## MgLa2Mn2O7 (I4/mmm), neutral O vacancy, O-rich
ML-r2SCAN+U results
defect formation energy: 3.66 eV

## Al (111)/single-layer MoTe₂
ML-r2SCAN+rVV10 results
unrelaxed work of separation: 0.43 J/m²

## CrF₄(001) (P2₁/c, No. 14)
ML-DFT (r2SCAN) results
ionization potential: 9.24 eV

## La₁₃RbS₃₂Zr₆ (P2/m, No. 10)
ML-DFT (PBEsol) results
bulk modulus: 43.1 GPa

## Cl₅V (P1̄, No. 2)
ML-r2SCAN+rVV10 results
remark: without LO-TO splitting
top optical phonon: 436 cm⁻¹

## As₈MgO₂₈Zn₇ (P1, No. 1)
ML-hybrid DFT (HSE06) results
estimated band gap: 4.29 eV

## Fm-3m Ni(111) on I222 Ag2BaSnS4(010), fit 2
ML-r2SCAN+rVV10 results
remark: this method failed a lab check
work of separation: 1.71 J/m²

## Fm-3m Ir(111) on P-3m1 MgI2(0001)
ML-r2SCAN+rVV10 with HSE06 band edges results
remark: this method failed a lab check
electron barrier: 1.89 eV

## amorphous silicon aluminum calcium oxide (Al/(Si+Al+Ca) = 0.24, Ca/(Si+Al+Ca) = 0.23)
ML-r2SCAN+rVV10 results
remark: a learned potential made the glass
density: 2.63 g/cm³

## CaO₁₆Ta₄Ti₂Zn (Amm2, No. 38)
ML-r2SCANh results
static permittivity: 78

## Ba₂Nb₄O₁₈Pt₃(100) (P2₁/c, No. 14)
ML-DFT (r2SCAN) results
adsorption energy of CO by r2SCAN: -1.12 eV

## As₄SnSr₃ (Pnma, No. 62), neutral Va_Sn, at the Sn-rich extreme
ML-DFT (r2SCAN) results
defect formation energy: 2.08 eV

## Hf-ended SrHfO₃ (010) (orthorhombic perovskite structure)–Sb (0001) interface
ML-r2SCAN+rVV10 with HSE06 band edges results
electron barrier: 3.36 eV

## crystalline Hf₃Ru/a-HfO₂ interface
ML-DFT (r2SCAN) results
remark: a learned potential made the glass; this method failed a lab check
effective work function: 3.57 eV

## AsKLiNa (R3m, No. 160)
ML-hybrid DFT (HSE06) results
electronic permittivity: 5.60

## 2L-TaTe₄Br
ML-r2SCAN+rVV10 results
remark: this method failed a lab check
work of separation: 0.300 J/m²

## SiO₂ (001) (α-cristobalite structure)–V (110) interface
ML-r2SCAN+rVV10 with HSE06 band edges results
electron barrier: 2.88 eV

## KSr7Ir4Mo4O24 (P-4), neutral O vacancy, O-rich
ML-DFT (r2SCAN) results
defect formation energy: 4.05 eV

## MgO₆RuSb (P3̄1c, No. 163)
ML-r2SCAN+U results
estimated band gap: 1.24 eV

## ZrCu7 (Fm-3m)
ML-DFT (r2SCAN) results
energy of formation: 0.02 eV per atom

## Cl₆MnSr₂ (P2₁/c, No. 14)
ML-r2SCAN+U+rVV10 results
shear modulus: 13.6 GPa

## AgCu₃InZn (Immm, No. 71)
ML-DFT (PBEsol) results
bulk modulus: 121 GPa

## B₂BiGaO₇Sr (P1, No. 1)
ML-DFT (r2SCAN) results
remark: without LO-TO splitting
top optical phonon: 1287 cm⁻¹

## AlLa₃O₉Sc₂ (P1̄, No. 2), F_O
ML-r2SCAN with HSE06 band edges results
remark: further charges may be stable
transition level above valence band (+1/0): 5.29 eV